Estimates, from a fitted model

Columns: ML-estimated mean atomic volume [Å³]; ML-estimated shear modulus [GPa]; ML-estimated thermal conductivity [W/(m K)]; ML-estimated polycrystalline bulk modulus [GPa]
K2Si12S8I12O17: 25.5 9.9 1.53 16
ZrSe2O8: 13.39 35.1 3.37 63
NaCaCs4C2BrO6: 21.5 14.5 0.72 32
LiMn2F6: 11.47 28.5 3.04 69
N0.0369Al0.8851Ge0.104Ni0.974: 12.15 75 32.0 160
K3As7: 31.5 7.7 1.13 14
Cs3AlV2O8: 18.39 21.1 1.44 39
Au0.85Pt0.15: 16.58 33.1 155 190